# Predictions of a model fitted to DFT

Task: estimate the ML-r²SCAN+rVV10 with HSE06 band edges result for Pna21 MgGeN2(010) on F-43m GaAs(110).
Answer: valence offset (film less substrate) -1.95 eV

Task: estimate the ML-r²SCAN+rVV10 with HSE06 band edges result for the MgPdF6(01-12)/MgF2(101) heterointerface.
Answer: valence offset (film less substrate) 0.15 eV

Q: What does ML-r²SCAN+rVV10 with HSE06 band edges give for the KCl(100)/SrTiN2(001) heterointerface?
A: The valence offset (film less substrate) is -3.97 eV.

Q: What does ML-r²SCAN+rVV10 with HSE06 band edges give for the TmNiSb(110)/HgCdO2(11-1) heterointerface, fit 2 (remark: 4f levels left out)?
A: The valence offset (film less substrate) is 1.82 eV.

Task: estimate the ML-r²SCAN+rVV10 with HSE06 band edges result for Fm-3m CdF2(111) on P63mc CdBr2(0001) [4H polytype], fit 2.
Answer: valence offset (film less substrate) -1.36 eV

Q: What does ML-r²SCAN+rVV10 with HSE06 band edges give for the Bi2TeO6(010)/BaSnO3(100) heterointerface?
A: The valence offset (film less substrate) is 0.19 eV.

Task: estimate the ML-r²SCAN+rVV10 with HSE06 band edges result for the Na2Te(111)/MoO3(100) heterointerface.
Answer: valence offset (film less substrate) 2.76 eV

Task: estimate the ML-r²SCAN+rVV10 with HSE06 band edges result for the KN3(100)/BAs(100) heterointerface.
Answer: valence offset (film less substrate) -2.76 eV

Q: What does ML-r²SCAN+rVV10 with HSE06 band edges give for Fm-3m LiF(100) on P4/nmm BaHBr(001)?
A: The valence offset (film less substrate) is -3.31 eV.

Task: estimate the ML-r²SCAN+rVV10 with HSE06 band edges result for the RbSmO2(10-14)/Cs2GeF6(110) heterointerface (remark: 4f levels left out).
Answer: valence offset (film less substrate) 5.25 eV

Task: estimate the ML-r²SCAN+rVV10 with HSE06 band edges result for Pnma GeS(001) on P4/nmm BaZrN2(001).
Answer: valence offset (film less substrate) -0.36 eV

Q: What does ML-r²SCAN+rVV10 with HSE06 band edges give for the ZnTe(110)/Ca3WO6(10-1) heterointerface?
A: The valence offset (film less substrate) is 2.92 eV.

Q: What does ML-r²SCAN+rVV10 with HSE06 band edges give for the Nd2O2Se(0001)/InP(111)A heterointerface, fit 2 (remark: 4f levels left out)?
A: The valence offset (film less substrate) is -0.66 eV.

Q: What does ML-r²SCAN+rVV10 with HSE06 band edges give for the FeAs2(010)/KTaO3(100) heterointerface?
A: The valence offset (film less substrate) is 1.95 eV.

Task: estimate the ML-r²SCAN+rVV10 with HSE06 band edges result for the rhombohedral BaTiO3(11-20)/YScO3(001) heterointerface.
Answer: valence offset (film less substrate) -0.61 eV

Q: What does ML-r²SCAN+rVV10 with HSE06 band edges give for the MgGeAs2(001)/Mg3NF3(100) heterointerface?
A: The valence offset (film less substrate) is 2.48 eV.